{"formula": "NbPtN₃O₈", "sg": "C222", "case": "T/K = 300", "xc": "ML-r2SCAN meta-GGA", "isotopically pure lattice thermal conductivity [W/(m K)]": 1.73}
{"formula": "NbAs(001) [I4₁md]/SrTiN₂(001) [P4/nmm]", "xc": "ML-r2SCAN+rVV10", "remark": "this method failed a lab check", "work of separation [J/m²]": 1.76}
{"formula": "Pr2O3", "sg": "Ia-3", "xc": "ML-r2SCAN meta-GGA", "remark": "without LO-TO splitting", "top optical phonon [cm-1]": 535}
{"formula": "MgN", "sg": "Pnma", "xc": "ML-r2SCAN, quasi-harmonic to first order", "mean linear thermal expansion at 300 K by r2SCAN [10⁻⁶/K]": 10.6}